Estimates, from a fitted model

# ML-estimated enthalpy of formation [eV/atom]; ML-estimated average volume per atom [Å³]
U0.8Ti2.2O6: -3.40, 11.9
CeThBi2: -0.95, 32
NpAu4 (space group C2/m): -0.34, 19.3
Rb2US4 (space group I4/mmm): -1.56, 30
Na3Pu: 0.08, 37
UMoS6 (space group P2_1/c): -0.97, 23
Th17Ge4: -0.40, 30
USbTe3AsP2: -0.42, 26
ThV3: 0.00, 18.1
CaUO4: -3.44, 13.3
PaI4: -1.15, 40
UO12: -0.57, 16.1
V4U5 (space group Pnma): -0.04, 18.1
Ba2CuUO6: -2.92, 14.7
Cs2KAmBr6 (space group Fm-3m): -2.07, 40
HgUO4: -2.34, 15.1